Estimated by a model fitted to DFT

α-quartz SiO2, interstitial K in the first coordination shell of Be at a site normally held by Si; ML-HSE06 (remark: shallow levels aren't counted); thermodynamic +1/0 level above the valence band 1.33 eV
HfZrO4 (Pc), Al_Zr-P_Zr pair, an ordered alloy; surrogate HSE06 (remark: shallow levels aren't counted); -2/-4 charge-state transition energy above the VBM 5.07 eV
wurtzite AlN (P63mc), nearest-neighbour pair of substitutional Mo on the Al site and substitutional Be on the Al site; surrogate HSE06 (remark: shallow levels aren't counted); position of the +2/+1 level above the VBM 1.5 eV
β-Ga2O3, C on Ga's site next to Mo on Ga's site; estimated HSE06 (remark: shallow levels aren't counted); transition level above valence band (+4/+3) 1.28 eV